At the ML-r²SCAN+rVV10 level, lanthanum (001) bonded to vanadium monoboride (101) (remark: this method failed a lab check) shows a W_sep of 2.95 J/m^2. According to ML-r2SCAN, molybdenum containing dissolved iridium at 400 kelvin has a Gibbs energy of GB segregation of -1.31 eV. According to ML-r2SCAN, Sr2Sn [Pnma] has an electronic part of the relative permittivity (εel) of 13.2. At the ML-r2SCAN level, the Ir–Ge antisite pair in Ir3Ge [I4/mcm] (charge: 0) shows a site-exchange energy for two neighboring atoms of 1.70 eV. According to ML-r2SCAN, the (001) MgSeO4 surface [Cmcm] (from the bulk band edges) has an IP of 7.36 eV. According to ML-r2SCAN, Pt4CuInZnHo [P63/mmc] (remark: 4f levels left out) has a predicted energy band gap of 0.00 eV. According to ML-r²SCAN with HSE06 band edges, a ditantalum silicide/zinc oxide (10-10) Schottky contact (remark: this method failed a lab check) has an n-type Schottky barrier of -0.18 eV. At the ML-HSE06 level, AlCu2Ge [Pm] shows a predicted energy band gap of 0.00 eV. According to ML-r2SCAN, TaTi5B3 [C2/m] has a bulk modulus B0 of 178 GPa. According to ML-r2SCAN, the (101) AgMgCs2As surface [Cmcm] has a surface energy of 0.21 J/m^2. At the ML-r²SCAN+rVV10 level, amorphous Ta89Si7Zn4 oxide (remark: a learned potential made the glass) shows a material density of 7.10 g/cm3. At the ML-r²SCAN with hybrid band edges level, a-Mg0.8Hf0.2O0.87N0.22/silicon (remark: a learned potential made the glass; this method failed a lab check) shows an electron barrier height of 1.12 eV. According to ML-r²SCAN+rVV10 with HSE06 band edges, titanium nitride (001) bonded to indium tantalate (010) has an n-type Schottky barrier of 1.12 eV. According to ML-r²SCAN+rVV10 with HSE06 band edges, Cl on S's site in SnS2 [R-3m] (remark: further charges may be stable) has a (+/0) donor level above the valence band of 2.11 eV. According to ML-r²SCAN+U, AlMnKO4 [P2/m] has a formation energy from the elements of -2.48 eV/atom. According to ML-r2SCAN, a-Ni0.61B0.31Co0.04Ti0.04 (remark: a learned potential made the glass) has a material density of 7.84 g/cm3. According to ML-r2SCAN, the (001) Co4Mo4Si7 surface [I4/mmm] has a surface energy of 2.38 J/m^2. According to ML-r²SCAN with HSE06's shift, amorphous N78Zn22 oxide (remark: a learned potential made the glass; this method failed a lab check) has a predicted optical band gap Eg from the Tauc plot of 4.47 eV. According to ML-r²SCAN+rVV10 with HSE06 band edges, monolayer MoSe2 on Fe(110) (remark: this method failed a lab check) has an n-type Schottky barrier of 0.79 eV. At the ML-r2SCAN level, the (001) TbSe2P2 surface [I4/mmm] shows a surface energy of 0.21 J/m^2. According to ML-r2SCAN, a-SiO2/a-HfO2 (Te oxide layer, 10.9×10¹⁴ cations cm⁻²) (remark: a learned potential made the glass; this method failed a lab check; the HfO2 is largely crystalline) has a ΔVT of -0.913 V. At the ML-r²SCAN+rVV10 level, Si3Te2S10 [P-3m1] shows a predicted energy band gap of 1.04 eV. At the ML-r²SCAN with hybrid band edges level, a-P0.6Nb0.4O2.5/gallium nitride (remark: a learned potential made the glass; this method failed a lab check) shows an electron barrier height of 1.74 eV. At the ML-r2SCAN level, amorphous Pr55Mg21Si16Ta8 oxide (remark: a learned potential made the glass) shows an energy of formation per atom of -3.32 eV/atom.